# ML estimates

| Compound | Symmetry | System | Theory | Remark | Result |
|---|---|---|---|---|---|
| Ca6 O8 Pd1 | No. 173 | V_O migration, ion charge: -2, path: the easiest | ML-HSE06 on a learned potential's paths | - | migration barrier 1.27 eV |
| LiV6Sn6 | Cmcm | - | ML-DFT (r2SCAN) | - | formation energy -0.14 eV/atom |
| As1 Ca1 Gd1 O1 | No. 2 | - | ML-DFT (r2SCAN) | without LO-TO splitting | highest zone-center phonon frequency 473 cm-1 |
| tin(IV) selenide | No. 60 | Sb substitutional on Sn (Sb_Sn) | ML-hybrid DFT (HSE06) | further charges may be stable | transition level above valence band (+1/0) 0.67 eV |
| R-3m RbLaO2(0001) on Immm RbO(011), fit 2 | - | - | ML-r²SCAN+rVV10 with HSE06 band edges | - | valence offset (film less substrate) -0.71 eV |
| Hf2TaMn2Nb2VCo8 | Pm | - | ML-DFT (r2SCAN) | - | formation energy -0.20 eV/atom |
| tetragonal HfO₂(001) on a rhombohedral La₄Ti₃O₁₂(101̄4) substrate | - | - | ML-r²SCAN+rVV10 | this method failed a lab check | work of separation 1.63 J/m² |
| amorphous SiO₂–HfO₂ dielectric stack incorporating a layer of C–Li–O with cation fractions of 75% C and 25% Li | - | - | ML-DFT (r2SCAN) | a learned potential made the glass; this method failed a lab check; the HfO2 is largely crystalline | threshold shift -0.935 V |